Task: estimate the ML-DFT-r2SCAN result for Na2CeF6 [P4_2/mnm, tetragonal] (temperature: 300 K).
Answer: frequency below which heat is carried (50%) 46 cm-1

Task: estimate the ML-DFT-r2SCAN result for Ni2Te2O5Br2 [P-4, tetragonal] (temperature: 300 K).
Answer: frequency below which heat is carried (50%) 33 cm-1

Task: estimate the ML-r2SCAN+U result for Ba3Zn2O5 [Cmce] (at 300 K).
Answer: frequency below which heat is carried (50%) 41 cm-1

Q: What does ML-DFT-r2SCAN give for SrZn2S3 [Immm, orthorhombic] (temperature: 300 K)?
A: The frequency below which heat is carried (50%) is 51 cm-1.

Task: estimate the ML-DFT-r2SCAN result for In12SnRhS15O [C2/c] (at 300 K).
Answer: frequency below which heat is carried (50%) 29 cm-1

Q: What does ML-DFT-r2SCAN give for calcium pyrotantalate [P6_3mc, hexagonal] (temperature: 300 K)?
A: The frequency below which heat is carried (50%) is 56 cm-1.

Q: What does ML-r2SCAN+U give for Ca14ZnMnO16 [Pmmm] (at 300 K)?
A: The frequency below which heat is carried (50%) is 63 cm-1.

Q: What does ML-DFT-r2SCAN give for Sc3GaO6 [R-3, rhombohedral] (temperature: 300 K)?
A: The frequency below which heat is carried (50%) is 84 cm-1.

Q: What does ML-r2SCAN+U give for KCoSe2 [P4/nmm, tetragonal] (temperature: 300 K)?
A: The frequency below which heat is carried (50%) is 47 cm-1.

Task: estimate the ML-DFT-r2SCAN result for Ba3Zr3In4F30 [P2_12_12_1, orthorhombic] (temperature: 300 K).
Answer: frequency below which heat is carried (50%) 35 cm-1

Q: What does ML-r2SCAN+rVV10 give for CuCl2 [C2/m] (at 300 K)?
A: The frequency below which heat is carried (50%) is 62 cm-1.

Task: estimate the ML-r2SCAN+rVV10 result for LiMg2AlTe4 [I-42m] (at 300 K).
Answer: frequency below which heat is carried (50%) 31 cm-1

Task: estimate the ML-r2SCAN+rVV10 result for K6ZnS4 [P63mc] (at 300 K).
Answer: frequency below which heat is carried (50%) 34 cm-1

Task: estimate the ML-r2SCAN+U+rVV10 result for magnesium bromide [P-3m1, trigonal] (temperature: 300 K).
Answer: frequency below which heat is carried (50%) 56 cm-1

Q: What does ML-r2SCAN+rVV10 give for Sr6Mg2Sn2AsP7 [C2, monoclinic] (temperature: 300 K)?
A: The frequency below which heat is carried (50%) is 37 cm-1.

Q: What does ML-r2SCAN+rVV10 give for CaCdPt3O8 [Cc, monoclinic] (temperature: 300 K)?
A: The frequency below which heat is carried (50%) is 56 cm-1.

Task: estimate the ML-r2SCAN+U result for BiCoTeO6 [P-31c, trigonal] (temperature: 300 K).
Answer: frequency below which heat is carried (50%) 70 cm-1

Q: What does ML-r2SCAN+rVV10 give for ZnIn4As4Se [R3m] (at 300 K)?
A: The frequency below which heat is carried (50%) is 34 cm-1.

Q: What does ML-DFT-r2SCAN give for Be28Cd3HgTe32 [P1, triclinic] (temperature: 300 K)?
A: The frequency below which heat is carried (50%) is 36 cm-1.

Q: What does ML-DFT-r2SCAN give for SrPr2O4 [Cmcm, orthorhombic] (temperature: 300 K)?
A: The frequency below which heat is carried (50%) is 66 cm-1.

Task: estimate the ML-DFT-r2SCAN result for PbZnCl6 [R-3, rhombohedral] (temperature: 300 K).
Answer: frequency below which heat is carried (50%) 30 cm-1

Q: What does ML-DFT-r2SCAN give for Sr3Sb2Pd2O10 [I41/amd] (at 300 K)?
A: The frequency below which heat is carried (50%) is 55 cm-1.

Task: estimate the ML-DFT-r2SCAN result for InAl2CrS6 [C2/c] (at 300 K).
Answer: frequency below which heat is carried (50%) 40 cm-1

Task: estimate the ML-DFT-r2SCAN result for Sr2Ta5Zn2MoN13 [P-1] (at 300 K).
Answer: frequency below which heat is carried (50%) 44 cm-1